At the ML-r²SCAN level, amorphous Si72Ti28 oxynitride with 10% N (remark: a learned potential made the glass) shows an estimated energy gap including band tails of 2.52 eV. According to ML-r²SCAN, Al3LuS6 (R3) has an effective mass of electrons of 0.67 mₑ. At the ML-r²SCAN level, Ba2La2Mg5Ag2F22 (P-1) shows a κL (avg., isotopically pure, 300 K, r2SCAN-BTE) of 1.23 W/(m·K). At the ML-r2SCAN+rVV10 level, YSe3 (2L) (remark: this method failed a lab check) shows an ideal work of separation of 0.372 J m⁻². According to ML-r2SCAN+rVV10, a-B15.9Si14.8Sc6.3O63 (remark: a learned potential made the glass) has an energy of formation ΔEf of -2.91 eV atom⁻¹. At the ML-r2SCAN+U+rVV10 level, Br5K3Mg (Pnnm) shows an effective mass of electrons of 0.38 mₑ. At the ML-RPBE level, the BC2MoTa2(0 1 0) surface (Cmcm) shows an Ead of H using RPBE of 0.03 eV. At the ML-r²SCAN level, a Pb3Mg gate electrode on a-HfSiO4, interfacial oxygen 2 nm⁻² (remark: a learned potential made the glass; this method failed a lab check) shows a gate electrode EWF of 4.35 eV. At the ML-r²SCAN level, neutral V_Al in Al11W4 (P-1) (Al-rich) shows a formation enthalpy of 2.11 eV. According to ML-r2SCAN+rVV10, WSSe monolayer (Se side down) supported on NiAl(110) has an ideal work of separation (unrelaxed) of 0.45 J m⁻². At the ML-r2SCAN+rVV10 level, the calcium sulfide(2 1 0) surface (Fm-3m) (from the bulk band edges) shows an E_vac − E_VBM of 5.13 eV. According to ML-r2SCAN+rVV10, ZrS2 monolayer supported on Rh(111) has an ideal work of separation (unrelaxed) of 1.92 J m⁻².